Learned estimates of DFT results for possibly hypothetical materials (not calculations):

ML-HSE06+SOC run on junction between Ga0.4375In0.5625As and Si0.5Ge0.375Sn0.125, pseudomorphic on In0.1875Al0.25Ga0.5625As0.4375P0.5625(001) (remark: this method failed a lab check) finished: E_c(Si0.5Ge0.375Sn0.125) - E_c(In0.5625Ga0.4375As) = 0.27 eV
ML-r2SCAN+rVV10 run on Hf2ZrN2 (hafnium zirconium nitride) (No. 166), (0001) facet finished: surface formation energy = 2.67 J m-2
ML-DFT (r2SCAN) run on Ta-Ga-Zn compound TaGaZn2 (No. 139), (0 0 1) facet finished: surface formation energy = 1.70 J m-2
an ML model of a dielectric-dependent hybrid+SOC run on junction between lanthanum indate and strontium titanate, pseudomorphic on LaAl0.25Sc0.75O3(001) (remark: this method failed a lab check) finished: E_c(SrTiO3) - E_c(LaInO3) = -1.45 eV
ML-DFT (r2SCAN) run on In7AlP8 (P21) finished: B_0 = 71 GPa
ML-HSE06+SOC run on junction between Zn0.375Cd0.625S0.0625Se0.9375 and GaSb0.6875As0.3125, pseudomorphic on AlSb(001) (remark: this method failed a lab check) finished: E_c(GaAs0.3125Sb0.6875) - E_c(Zn0.375Cd0.625S0.0625Se0.9375) = 0.12 eV
ML-DFT (r2SCAN) run on Sc-Pt-Ga compound Sc4PtGa12 (No. 51) finished: free-carrier plasma frequency = 3.41 eV
ML-r2SCAN+D3 run on non-crystalline Ga6Si17Sb64Te13 (remark: a learned potential made the glass) finished: predicted band gap (tail states excluded) = 1.05 eV